Provenance: each value below was estimated by a machine-learned model emulating the named method, and none was calculated or measured. Some random noise has been added.

Going by ML-estimated HSE06, the neutral complex binding energy for a single P atom replacing In and substitutional Re on the In site on neighbouring sites in In2O3 (Ia-3) should be -0.6 eV.
Property: pair binding energy; system: a complex of Pd substituting for Sc and Hf at an interstitial site at nearest-neighbour separation in bixbyite Sc2O3 (remark: all defects neutral); ML-estimated HSE06 value: about 6.1 eV.
The ML-estimated HSE06 prediction for the binding energy (neutral pair relative to its separate neutral parts, positive if bound) of the first-neighbour pair formed by the Cl interstitial and one Br atom in place of a host O atom in BeO is about 4.18 eV.
Result for orthorhombic Si2N2O containing one Ta atom in place of a host N atom and Bi substituting for N as nearest neighbours, ML-estimated HSE06 level, pairing energy (isolated neutral defects minus neutral pair, positive if bound): 1.38 eV.
For As substituting for O next to S occupying one O site in wurtzite ZnO, the ML-estimated HSE06 defect binding energy (pair and separate parts all uncharged, positive means bound) is -0.77 eV.
With ML-estimated HSE06, the pair binding strength (energy by which the neutral pair lies below its separate neutral constituents) for one Na atom in place of a host C atom directly beside an extra Ti atom between lattice sites in C (Fd-3m) is 8.9 eV.
The table lists the ML-estimated HSE06 binding energy (energy released when two neutral defects form a neutral pair) for the Mn_Zn substitutional defect as a nearest neighbour of a vacancy left by a missing Zn atom in InGaZnO4 as about 3.4 eV.
For the pair binding energy of an interstitial vanadium atom immediately neighbouring Sn substituting for Al in Al2O3 (R-3c) (remark: all defects neutral), ML-estimated HSE06 yields about 0.5 eV.
